Estimates, from a fitted model

Columns: ML-estimated volume per atom [Å³]; ML-estimated melting point [K]; ML-estimated formation enthalpy [eV atom⁻¹]; ML-estimated maximum zone-centre phonon frequency [wavenumbers]; ML-estimated Debye temperature Θ_D [kelvin]
Rb<sub>4</sub>Ce<sub>2</sub>TiC<sub>4</sub>O<sub>16</sub> 14.8 1173 -2.47 1400 330
Rb<sub>2</sub>Ta<sub>2</sub>P<sub>2</sub>Se<sub>11</sub> 29 971 -0.70 460 140
Rb<sub>11</sub>Mg<sub>3</sub>H<sub>17</sub> 22 745 -0.30 1100 230
BaYCuO<sub>2</sub>(BO<sub>3</sub>) 12.4 1744 -2.81 1200 420
RbPrSiTe<sub>4</sub> 36 1125 -1.02 350 140
Gd3C2Br3 24 1454 -1.45 700 200
NdInMn<sub>2</sub> 21 1377 -0.26 230 250
RuLa3F3 21 1452 -2.67 360 240
Rb<sub>2</sub>CdP<sub>2</sub>O<sub>7</sub> 14.8 1273 -2.44 1100 350
Br<sub>6</sub>H<sub>8</sub>N<sub>2</sub>O 16.6 347 -0.43 2700 170
Y<sub>0.9</sub>Sc<sub>0.1</sub>TaN<sub>2</sub> 11.9 2867 -1.66 680 540
Na<sub>2</sub>BeH<sub>4</sub> 11.3 730 -0.29 1700 530
Pr4Ti3O4 17.4 1878 -2.32 430 310
Sr<sub>0.8</sub>La<sub>0.13</sub>Ti<sub>0.97</sub>Nb<sub>0.03</sub>O<sub>2.91</sub> 12.0 2066 -3.48 750 530
CaLa2NiO5 13.7 2216 -3.06 740 390
PrZn<sub>2</sub>Fe<sub>2</sub> 17.6 1144 -0.16 240 260
CaCuSeF 16.8 1466 -2.21 330 300
NdH3CSeO7 11.4 818 -1.72 2500 320
Er2Cu2Pt 18.8 1385 -0.69 210 220
NiH<sub>12</sub>N<sub>2</sub>O<sub>4</sub>F<sub>6</sub> 8.6 439 -1.21 3200 370
Re<sub>2</sub>PO<sub>9</sub> 14.7 792 -1.79 1200 270
ZrTl2GeS4 24 1098 -0.89 340 200
Eu<sub>3</sub>Zn<sub>2</sub>P<sub>6</sub> 22 1406 -0.96 360 300
CaSO<sub>3</sub> 13.4 1172 -2.40 1000 410